compound; space group; functional; static dielectric constant
Ra3ZnTiWO9; P3m1; ML-hybrid DFT (HSE06); 32
BaPbF4; Pnna; ML-PBEsol+U; 18
Cr2Ru2O11; R-3c; ML-r2SCAN+U and HSE06; 18
Ge3Ir2Se3; Fmmm; ML-DFT (r2SCAN); 22
Bi3SbS6; R32; ML-DFT (r2SCAN); 82
LiMgH3; Pm; ML-r2SCAN and HSE06; 9
TiZr2O6; C2/m; ML-DFT (r2SCAN); 33
strontium orthostannate; P4_2/mbc; ML-DFT (r2SCAN); 14